Estimates for ideal, clean interfaces

AgAlSe2 (110) [I-42d] on an AgInS2 (110) [I-42d] substrate / ML-predicted r2SCAN+rVV10 / work of separation 1 J/m2
Pd3B (110) [Pnma] on a Zr9S2 (001) [I4_1/amd] substrate / ML-predicted r2SCAN+rVV10 / work of separation 4.3 J/m2
Ti2AlC (0001) [P6_3/mmc] on a CaPtO3 (110) [Cmcm] substrate / ML-predicted r2SCAN+rVV10 (remark: this method failed a lab check: work of separation) / work of separation 7.3 J/m2
NiAs (10-11) [P6_3/mmc] on a Ge (111) [Fd-3m] substrate / ML-predicted r2SCAN+rVV10 (remark: this method failed a lab check: work of separation) / work of separation 1.9 J/m2